Surrogate-model predictions (not calculations)

Calculations on La2ZrGa3 [Immm] with ML-r²SCAN yield a Young's modulus of 89 GPa.
With ML-r²SCAN, we obtain for Ti2WGa3 [Cmmm] a lowest plasmon of 17.4 eV.